Machine-learning estimates for real and hypothetical materials (not first-principles results):

ML-DFT-r2SCAN predicts that Cs2TaPt3O12 in R-3m has a formation energy with spin-orbit coupling of -1.35 eV/atom.
ML-DFT-r2SCAN predicts that dysprosium oxychloride in No. 14 (at T = 300 K) has a median lifetime (heat carriers) of 6.7 ps.
ML-r²SCAN shifted to the HSE06 gap gives K2Pd(IO2)4 in Pna21 an onset of direct absorption at 10 per μm of 4.13 eV.
ML-DFT-r2SCAN gives Ag7Au2 in P-31m a width of hyperbolic range of 0.000 eV.